Estimated by a model fitted to DFT

Crystal & Symmetry & System & Theory & Remark & Result \\
\hline
4H-SiC & P63mc & B on Si's site next to interstitial N & ML-estimated HSE & shallow levels aren't counted & (1+/0) defect level above the top of the valence band 0.85 eV \\
monoclinic hafnium dioxide & P2$_1$/c, monoclinic & v$_{O}$-mediated Si$_{O}$ diffusion, neutral & surrogate r²SCAN & - & migration barrier 2.86 eV \\